Machine-learning estimates, not calculations

| compound | symmetry | case | method | migration barrier [eV] |
|---|---|---|---|---|
| cubic germanium | Fd-3m | diffusion of the Cr_Ge-V_Ge complex, diamond-cubic, q = 0 | surrogate DFT (r2SCAN) | 1.06 |